Ba2Ni2PdO5 in I-4m2, S on Pd's site; ML-HSE (remark: further charges may be stable); (1-/0) charge transition level above the VBM 1.98 eV
a-Al$_{20.9}$Si$_{13.1}$La$_{3.4}$O$_{62.6}$; ML-r2SCAN+rVV10 (remark: a learned potential made the glass); Young's modulus E 101 GPa